Throughout this document, values are a machine-learned model's estimates of what the named functional would produce, not calculations or measurements. Some random noise has been added.

For the Zr_i defect in the interfacial region of Ta₅Si₃/Si(111) (remark: an idealized interface), the best-site segregation energy at the ML-DFT-r2SCAN level of theory is about -2.03 eV.
Q: What is the ML-DFT-r2SCAN segregation energy per dopant atom for the Nb interstitial at the junction of Hf and Si(110) (remark: an idealized interface)? A: -3.06 eV.
For the Sn(100)/Nb₂O₅(111) (B-type pentoxide type) boundary decorated with F at a dose of 5.0e14 cm^-2 (remark: this method failed a lab check: a work of adhesion's change between two substrates), the work of separation (relaxed separated slabs minus the joined interface, per unit area, with the impurity on its preferred side) at the ML-r²SCAN+rVV10 level of theory is 0.9 J m-2.
Based on ML-DFT-HSE06, the pair binding energy for a defect pair in 1L-WSe₂ with a single Hf adatom next to substitutional Cl on the Se site (remark: all defects neutral) is estimated at 3.04 eV.
